These calculated values have been blurred a little, so none is exact

approximate HSE06 predicts that F in place of one O atom paired with an Y_Hf substitution in polar orthorhombic HfO2 has a 0/-2 charge-state transition energy above the VBM of 6 eV.
approximate HSE06 predicts that a Fe_Ga substitution next to Ge on the Ga site in β-Ga2O3 has a location of ε(+1/0) above the valence band edge of 3.62 eV.